ML estimates for known or invented materials

Crystal, Symmetry, Method, Result
LaAg6Sn10As13, I-43m, ML-r2SCAN, high-frequency dielectric constant ε∞ (r2SCAN) 19.5
FeN(100) surface, P42/mnm, ML-r2SCAN, surface energy γ 1.51 J/m²
CaAs2, Pna21, ML-r2SCAN, me* 0.59 m₀
CoOsBeLa2B(10-10) surface, P63mc, ML-PBEsol, surface energy γ 1.24 J/m²